## monoclinic Sc2In3As6Rh25 [Cc, #9]
ML-r2SCAN+rVV10 results
ΔE_f: -0.4 eV per atom

## Ti3Nb deposited on amorphous Al2O3, with 4.5 interfacial O atoms per nm²
ML-r2SCAN results
remark: a learned potential made the glass; this method failed a lab check
effective metal work function: 3.8 eV

## triclinic Ba2BiScS5 [P1, #1]
ML-r2SCAN+rVV10 results
ΔE_f: -1.9 eV per atom

## LaMo3(BO3)4 [R32]
ML-HSE06 results
predicted band-gap energy: 3.9 eV

## monoclinic HgC2Cl6 [C2/c, #15]
ML-r2SCAN+U+rVV10 results
ΔE_f: -0.4 eV per atom

## orthorhombic Cs9Sc3Ti2Co2Sb8 [Ibam, #72], temperature: 300
ML-r2SCAN+rVV10 results
lattice contribution to the thermal conductivity at 300 K (directional average, single isotope per element, r2SCAN + BTE): 0.7 W/(m K)

## MgTe(10-10) (P63mc)/NaF(100) (Fm-3m)
ML-r2SCAN+rVV10 with HSE06 band edges results
valence band offset of MgTe with respect to NaF: 4.7 eV

## KSn3Hg6Pd2Se15 [P1], (011) surface
ML-RPBE results
E_ads(O) from RPBE: 1.7 eV

## rhombohedral ordered Sr2NI0.5Cl0.5 [R-3m, #166]
ML-r2SCAN+rVV10 results
average electron effective mass: 0.5 m0

## tetragonal Li2ZnO2 [P42/nmc, #137]
ML-r2SCAN, without spin-orbit coupling, over all directions results
average electron effective mass: 0.4 m0

## Sr2MnBr6 [P21/c]
ML-HSE06 results
predicted band-gap energy: 4.9 eV

## single-layer InSe in contact with W(110)
ML-r2SCAN+rVV10 with HSE06 band edges results
remark: this method failed a lab check
n-type SBH: 1.1 eV

## AlSb0.6875As0.3125–In0.4375Al0.5625As0.625P0.375 heterointerface on InP(110)
ML-HSE06 with spin–orbit coupling results
remark: this method failed a lab check
valence band offset of AlAs0.3125Sb0.6875 with respect to In0.4375Al0.5625As0.625P0.375: 0.6 eV

## glassy Al0.35In0.26Ga0.22Zn0.17O1.415
ML-r2SCAN results
remark: a learned potential made the glass
dielectric constant κ (static): 12

## Ag2BaS2(0001) (P-3m1)/BaPdS2(010) (Cmcm)
ML-r2SCAN+rVV10 with HSE06 band edges results
valence band offset of Ag2BaS2 with respect to BaPdS2: -0.2 eV

## tetragonal CaGa4Ge2As6 [I-42m, #121]
ML-G0W0 with spin-orbit coupling results
predicted band-gap energy: 0.7 eV

## tetragonal Mg16AuIn11 [P-4, #81]
ML-r2SCAN results
bulk modulus B: 45 GPa

## rhombohedral RbBiTeSe [R3m, #160]
ML-r2SCAN+rVV10 results
ΔE_f: -0.8 eV per atom

## orthorhombic PtCuAuZn [Pmmm, #47]
ML-r2SCAN results
free-carrier plasma frequency: 6.0 eV

## Re4Zr [C2/m], (100) surface
ML-r2SCAN results
surface energy per unit area: 3.0 J m-2

## Ga2TeI4 [P4/mmm], (101) surface
ML-r2SCAN results
ionisation energy: 6.1 eV

## monoclinic Ti8Ir2Sb [C2/m, #12], titanium diffusion via vacancies, path: the easiest
ML-r2SCAN on a learned potential's paths results
diffusion energy barrier: 0.7 eV

## Ta(110) on HfSiO4(100)
ML-r2SCAN+rVV10 with HSE06 band edges results
n-type SBH: 2.4 eV

## InGa3O6 [P63/mcm]
ML-r2SCAN+rVV10 results
bulk modulus B: 196 GPa